Surrogate-model predictions for real and hypothetical materials:

With ML-r²SCAN, we obtain for Sc4ZnGa (space group P2_1/m) a formation energy from the elements of -0.36 eV per atom.
Calculations on VMoGaC (space group P-3m1) with ML-r²SCAN yield a formation energy from the elements of -0.36 eV per atom.
With ML-r2SCANh, we obtain for Mn3FeCl8 (space group P4_2/mnm) a formation energy from the elements of -1.58 eV per atom.
With ML-r²SCAN, we obtain for Sr2Pt3CuZn4 (space group C2/m) a formation energy from the elements of -0.60 eV per atom.
With ML-r²SCAN, we obtain for CaMnAs3 (space group Cmcm) a formation energy from the elements of -0.63 eV per atom.
Calculations on CaGaIn4 (space group P2/c) with ML-r²SCAN yield a formation energy from the elements of -0.24 eV per atom.
With ML-r²SCAN, we obtain for La3HfZrCN4 (space group R3m) a formation energy from the elements of -1.47 eV per atom.
Calculations on TiNbZnRu (space group P4mm) with ML-r²SCAN yield a formation energy from the elements of -0.36 eV per atom.
Calculations on Li4BaAl2P4 (space group Immm) with ML-r²SCAN yield a formation energy from the elements of -0.93 eV per atom.
Calculations on Tl2TaI4Cl2 (space group I4/mmm) with ML-r2SCAN+rVV10 yield a formation energy from the elements of -0.90 eV per atom.
With ML-r²SCAN, we obtain for SrCa2CoIn (space group P-3) a formation energy from the elements of -0.09 eV per atom.
Calculations on Ti2InAsP2Se6S6 (space group R3) with ML-r2SCAN+rVV10 yield a formation energy from the elements of -0.63 eV per atom.